Crystal	Theory	Remark	CBM of SrHfO3 relative to CaGeO3 [eV]
CaGeO3/SrHfO3 heterojunction, pseudomorphic on KTa0.75Nb0.25O3(001)	an ML model of a dielectric-dependent hybrid + SOC	this method failed a lab check	2.65